Surrogate-model predictions

formula, theory, remark, work of separation W_sep [J/m^2]
Ir₂P(100) (Fm3̄m)/K(100) (Im3̄m), ML-r2SCAN+rVV10, -, 1.64
P42/mnm RuO2(100) on Pnma Cr3C(010), ML-r2SCAN+rVV10, -, 5.99
Cu₂ZnSiTe₄(001) (I4̄2m)/RbTmO₂(0001) (R3̄m), ML-r2SCAN+rVV10, -, 0.29
Ni₃P(101) (I4̄)/CsS(010) (Immm), ML-r2SCAN+rVV10, this method failed a lab check: work of separation, 1.26
Zr₃GeO₈(001) (I4̄2m)/ZnSiN₂(010) (Pna2₁), ML-r2SCAN+rVV10, -, 2.99
FeNi₃(110) (Pm3̄m)/Cr₃Si(110) (Pm3̄n), ML-r2SCAN+rVV10, -, 6.11
RbHoO₂(101̄1) (R3̄m)/La₂O₃(0001) (P3̄m1), ML-r2SCAN+rVV10, -, 0.82
Ga₂O₃(101̄1) (R3̄c)/Sr₃BiN(110) (Pm3̄m), ML-r2SCAN+rVV10, -, 1.57
Fm-3m CoSi2(111) on R-3c TeO3(0001), ML-r2SCAN+rVV10, this method failed a lab check: work of separation, 4.5
MgCu₂(100) (Fd3̄m)/YSb(100) (Fm3̄m), ML-r2SCAN+rVV10, -, 1.53
Pt₂Ge(101̄1) (P6̄2m)/Ag₂GeS₃(110) (Cmc2₁), ML-r2SCAN+rVV10, this method failed a lab check: work of separation, 1.57
Pm-3m BaMoO3(100) on I4/mmm Ca4P2O(001), ML-r2SCAN+rVV10, this method failed a lab check: work of separation, 1.81
Pm-3m YMg(111) on Pmmn Ag3Sn(100), ML-r2SCAN+rVV10, -, 2.34
CuSe₂(010) (Pnnm)/Sr₂SnS₄(100) (Ama2), ML-r2SCAN+rVV10, this method failed a lab check: work of separation, 0.35
CoB(110) (Pnma)/YSe(100) (Fm3̄m), ML-r2SCAN+rVV10, -, 2.53
Pd₄Se(110) (P4̄2₁c)/Ag(100) (Fm3̄m), ML-r2SCAN+rVV10, -, 2.89